Estimates from a network trained on simulations (not calculations).

[ML-r2SCAN] Ac3GeS2 (space group Immm, orthorhombic), (001) facet: work function Φ = 1.88 eV